Calculated results with some random noise added

formula; symmetry; system; theory; remark; result
alpha-Al2O3; R-3c, rhombohedral; nearest-neighbor N_{O}–H_{i} pair; approximate HSE06 hybrid DFT; "N_O–H_i(+4) may not be converged; the host may rearrange around N_O–H_i(+4)"; transition level above valence band (+4/+2) 0.32 eV
alpha-quartz SiO2; P3221; C on O's site next to Hf on Si's site; approximate HSE06 hybrid DFT; "C_O–Hf_Si(+4) can rearrange into a lower defect; C_O–Hf_Si(+4) has rearranged away from the named sites; C_O–Hf_Si(+4) may not be converged; the host may rearrange around C_O–Hf_Si(+4)"; binding energy (positive if they attract) (Fermi level at the valence band's top) 2.64 eV